Estimated by a model fitted to DFT

1. 4H-silicon carbide (P6_3mc), C-Mn pair (C_i–Mn_i): ML-HSE06 pair binding energy (positive if bound) for neutral pair from neutral constituents 2.73 eV
2. hexagonal gallium(III) nitride, Cd-Se pair (Cd_Ga–Se_N): ML-estimated HSE06 pair binding energy (positive if bound) for E_F at the VBM 0.23 eV
3. HfO2 (Pca21), Sn on Hf's site next to Ti on Hf's site: ML-predicted HSE06 pair binding energy (positive if bound) for (Sn_Hf–Ti_Hf)^0 from Sn_Hf^0 + Ti_Hf^0 0.11 eV
4. tetragonal zirconium oxide, S hopping between interstitial positions, doubly positive: surrogate r2SCAN migration barrier 1.36 eV
5. corundum aluminium oxide, vacancy-mediated Lu diffusion on the Al sublattice, triply negative: estimated r2SCAN migration barrier 2.56 eV